At the ML-r²SCAN+rVV10 level, Ge12H18ClBaO2 in P2_1, No. 4 shows a splitting between the lowest and second-lowest conduction bands of 0.05 eV.